Machine-learning estimates, not calculations

According to ML-estimated HSE06 hybrid DFT, the N–I complex (N_i–I_N) in wurtzite gallium mononitride (P63mc) (remark: shallow levels aren't counted) has a (+3/+2) thermodynamic transition level above the valence band edge of 0.48 eV.
At the ML-estimated HSE06 hybrid DFT level, K on B's site next to interstitial Cr in cubic BAs (F-43m) (remark: shallow levels aren't counted) shows a (0/-1) thermodynamic transition level below the conduction band edge of 0.86 eV.
According to ML-HSE06 hybrid DFT, the Y–Cu complex (YIn–CuIn) in bixbyite indium sesquioxide has an association energy for neutral defects (positive means attraction) of 0.16 eV.
At the ML-estimated HSE06 hybrid DFT level, Na on Ge's site next to Pt on Ge's site in diamond-cubic Ge (Fd-3m) (remark: shallow levels aren't counted) shows a (-1/-2) thermodynamic transition level above the valence band edge of 0.63 eV.
At the ML-estimated r2SCAN meta-GGA level, migration of the Ta_Zn–V_Zn pair in zinc-blende ZnTe (charge state +1) shows a migration barrier of 1.6 eV.
According to surrogate HSE06 hybrid DFT, interstitial K next to interstitial O in monoclinic HfO2 (P21/c) has an association energy for neutral defects (positive means attraction) of 3.34 eV.
According to ML-predicted HSE06 hybrid DFT, the F–Be complex (F_i–Be_Ga) in zinc-blende gallium monoarsenide has an association energy for Be_Ga^-1 + F_i^+1 ⇌ (Be_Ga-F_i)^0 (positive means attraction) of 0.7 eV.
At the surrogate HSE06 hybrid DFT level, the Pd–Be complex (PdC–BeC) in carbon (Fd-3m) (remark: shallow levels aren't counted) shows a (+2/+1) thermodynamic transition level above the valence band edge of 0.06 eV.
At the ML-predicted HSE06 hybrid DFT level, the Re–Cl complex (ReZn–ClS) in zinc-blende ZnS shows an association energy for Cl_S^+1 + Re_Zn^-1 ⇌ (Cl_S-Re_Zn)^0 (positive means attraction) of 0.92 eV.
According to estimated HSE06 hybrid DFT, the Ga–As complex (GaAl–AsN) in w-aluminium nitride (remark: shallow levels aren't counted) has a (+2/+1) thermodynamic transition level above the valence band edge of 0.72 eV.
According to ML-estimated HSE06 hybrid DFT, the Ga–Cd complex (GaP–CdIn) in zinc-blende indium monophosphide (remark: shallow levels aren't counted) has a (-1/-2) thermodynamic transition level above the valence band edge of 1.26 eV.
According to surrogate HSE06 hybrid DFT, Se on Si's site next to interstitial Mn in diamond cubic Si (Fd-3m) has an association energy for n-type limit, EF = Ec (positive means attraction) of 1.05 eV.
According to ML-HSE06 hybrid DFT, the Fe–Be complex (FeZn–BeZn) in indium gallium zinc oxide (P2/m) (an ordered alloy) (remark: shallow levels aren't counted) has a (+1/0) thermodynamic transition level above the valence band edge of 2.18 eV.
According to ML-predicted HSE06 hybrid DFT, the vacancy–As complex (VO–AsO) in α-aluminium oxide (R-3c) has an association energy for As_O^-1 + V_O^+1 ⇌ (As_O-V_O)^0 (positive means attraction) of 1.74 eV.
According to ML-estimated HSE06 hybrid DFT, the H–Fe complex (H_i–Fe_Hf) in hafnium(IV) silicate (I41/amd) (remark: shallow levels aren't counted) has a (+2/+1) thermodynamic transition level above the valence band edge of 0.13 eV.
According to ML-estimated r2SCAN meta-GGA, diffusion of interstitial Re in ordered ferroelectric Hf0.5Zr0.5O2 (charge state +3) has a migration barrier of 2.43 eV.
At the ML-estimated HSE06 hybrid DFT level, the Te–Ru complex (TeSi–RuSi) in 4H-carborundum shows an association energy for Ru_Si^-1 + Te_Si^+2 ⇌ (Ru_Si-Te_Si)^+1 (positive means attraction) of 1.09 eV.
According to estimated HSE06 hybrid DFT, the Cu–Be complex (Cu_i–Be_i) in monoclinic gallia has an association energy for Fermi level at the host's own trapped hole's level (positive means attraction) of -1.1 eV.
According to surrogate HSE06 hybrid DFT, the N–N complex (NO–NO) in ceria (cerium(IV) oxide) (Fm-3m) has an association energy for N_O^+4 + N_O^+4 ⇌ (N_O-N_O)^+8 (positive means attraction) of 0.04 eV.
According to ML-predicted HSE06 hybrid DFT, Sr on Zn's site next to Ti on Zn's site in wurtzite ZnO (P63mc) has an association energy for p-type limit, EF = Ev (positive means attraction) of 0.17 eV.
According to ML-predicted r2SCAN meta-GGA, B migration by the vacancy mechanism in Al (Fm-3m) (fcc, on Al's site, paired with a vacancy of Al) has a migration barrier of 1.37 eV.
At the ML-estimated HSE06 hybrid DFT level, B on Zr's site next to Y on Zr's site in monoclinic ZrO2 (P21/c) shows an association energy for neutral defects (positive means attraction) of 1.56 eV.
According to ML-HSE06 hybrid DFT, the Zr–Se complex (ZrTi–SeO) in rutile titanium(IV) oxide (P42/mnm) (remark: shallow levels aren't counted) has a (+4/+2) thermodynamic transition level above the valence band edge of 0.83 eV.
At the surrogate HSE06 hybrid DFT level, B on Mg's site next to interstitial K in MgO (Fm-3m) shows an association energy for EF = Ev + Eg/2 (positive means attraction) of 0.26 eV.